Machine-learning estimates, not calculations

F-43m ZnS(110) on P21/c Sr2B2O5(001) | surrogate r2SCAN+rVV10 | work of separation: 1.12 J/m2